Estimates, from a fitted model

For each compound: ML-estimated forbidden gap [electronvolts]; ML-estimated elastic modulus [GPa]; ML-estimated bulk modulus [GPa]
SiH₄Ba₀.₀₁C₀.₉₉Br 5.42 13.2 9.1
CsSm₀.₉₅B₀.₀₅S₂ 3.34 61 44.0
Sm2Te9Fe3Ag3 0.18 48.1 39.1
Li₂TiSi₀.₄Ge₀.₆O₅ 4.41 156 97
BiS0.34Se0.66I 1.31 30.0 23.5
Tl0.5In1.5S2.7 2.03 47.8 40.5
Rb2SnF6 7.62 31.1 23.5
Rb2SiNiSe4 1.32 25.2 20.6
BeP₂ 1.70 163 85
NaAlS2 4.34 39.6 34.1
Ir₀.₉Pt₀.₁As₂ 0.91 242 188
Cu₀.₇₈Ga₀.₅In₀.₅Se₂ 1.29 65 55
RbFeTe3O8 2.55 57 40.1
CsSnCl₂.₈₃Br₀.₁₇ (Pm3̄m) 2.64 26.6 21.5
BaCu₂Si₀.₉₅Ti₀.₀₅Se₄ 2.23 59 51
KTl₃S₂ 1.49 22.1 17.4
Sr₂Nb₃AgO₁₀ 3.20 154 134
LiHf₂BiO₆ 3.44 172 131
AlZn₀.₈Co₀.₂O₃ 3.82 255 210
Cs1.692Rb0.108Se 2.89 15.6 14.2
Ba₃Cr₄Se₉ 0.95 66 51
Na₂CuSbS₂.₇Se₀.₃ (P2₁/c) 1.70 37.2 28.7
La₂Ga₀.₃₃Sb₀.₉₈As₀.₀₂S₅ 1.88 65 52
Zn₄.₀₆GaTi₀.₉₄O₇ 3.44 148 156